* Ga₂AlN₃ (No. 44), (100) face, from the bulk band edges: ML-r²SCAN IP 6.15 eV
* CuScSiSeO₂ (No. 63), (010) face, from the bulk band edges: ML-HSE06 IP 5.72 eV
* HgInGaSe₄ (No. 82), (100) face, from the bulk band edges: ML-HSE06 IP 6.76 eV
* Bi₃PSe₂Te₂ (No. 31), (100) face, from the bulk band edges: ML-HSE06 IP 4.95 eV
* Co₂O₃ (No. 33), (010) face, from the bulk band edges: ML-HSE06 IP 8.05 eV
* RaGa₄O₇ (No. 176), (10-10) face, from the bulk band edges: ML-r²SCAN IP 6.47 eV
* AgInBr₄ (No. 14), (001) face, from the bulk band edges: ML-r2SCAN+rVV10 IP 6.73 eV
* Ra₂LaSbO₆ (No. 148), (10-11) face, from the bulk band edges: ML-HSE06 IP 3.86 eV
* TaV₃O₁₀ (No. 7), (010) face, from the bulk band edges: ML-HSE06 IP 9.26 eV
* Li₂ZrTe₃ (No. 12), (10-1) face, from the bulk band edges: ML-HSE06 IP 5.11 eV
* FeMo₂S₄ (No. 15), (110) face, from the bulk band edges: ML-r²SCAN IP 4.94 eV
* SrTi(PO4)2 (C2/m), (11-1) surface, from the bulk band edges: ML-HSE06 IP 9.09 eV
* KAl₂GeAs (No. 62), (013) face, from the bulk band edges: ML-HSE06 IP 3.72 eV
* K₃TiO₃(NH₂) (No. 82), (110) face, from the bulk band edges: ML-HSE06 IP 5.15 eV
* BaCaLaTaN₄ (No. 63), (001) face, from the bulk band edges: ML-HSE06 IP 3.59 eV
* Ag₂Hg₂GeO₅ (No. 4), (101) face, from the bulk band edges: ML-HSE06 IP 6.75 eV